Rough figures, taken from calculations and perturbed at random

{"formula": "nickel silicide NiSi2", "sg": "#225", "case": "Ni-vacancy-assisted migration of Ni-site Al, fluorite-type", "xc": "approximate r2SCAN meta-GGA", "remark": "In r2SCAN the search met a form with two or more host atoms on other elements' sites, 3.2 eV under the path's top", "migration barrier for 3D diffusion [eV]": 3.48}
{"formula": "alpha-Al2O3", "case": "Ge–Zr defect pair (GeAl–ZrAl)", "xc": "approximate HSE06 hybrid DFT", "remark": "some electrons of Ge_Al–Zr_Al(-3) may be the host's own; some electrons of Ge_Al–Zr_Al(-4) may be the host's own; Ge_Al–Zr_Al(-4) may not be converged; the host may rearrange around Ge_Al–Zr_Al(-4)", "E(3−/4−) - E_VBM [eV]": 8.3}
{"formula": "hexagonal La2O3", "sg": "P-3m1", "case": "Hf on La's site next to Zr on La's site", "xc": "approximate HSE06 hybrid DFT", "complex binding energy for Hf_La^• + Zr_La^• → (Hf_La-Zr_La)^•• (positive if bound) [eV]": -0.17}
{"formula": "wurtzite GaN", "sg": "#186", "case": "C–Sn defect pair (CGa–SnGa)", "xc": "approximate HSE06 hybrid DFT", "complex binding energy for C_Ga^• + Sn_Ga^• + 2 e⁻ → (C_Ga-Sn_Ga)^× (positive if bound) [eV]": 1.95}
{"formula": "cubic Sc2O3", "case": "F–Mg defect pair (FO–MgSc)", "xc": "approximate HSE06 hybrid DFT", "remark": "a level of F_O–Mg_Sc(-2) may be missing", "complex binding energy for F_O′ + Mg_Sc′ → (F_O-Mg_Sc)′′ (positive if bound) [eV]": -0.22}
{"formula": "4H-SiC", "sg": "P63mc", "case": "Sc on Si's site next to interstitial F", "xc": "approximate HSE06 hybrid DFT", "E(0/2−) - E_VBM [eV]": 1.56}
{"formula": "2H-MoS2", "case": "N–vacancy defect pair (NS–VS)", "xc": "approximate HSE06 hybrid DFT", "complex binding energy for neutral defects (positive if bound) [eV]": 0.8}
{"formula": "SiO2", "sg": "P3221", "case": "Zr migration by the interstitial mechanism, α-quartz, charge +2, unpaired electrons: 2", "xc": "approximate r2SCAN meta-GGA", "migration energy barrier along the [0 0 1] direction [eV]": 0.14}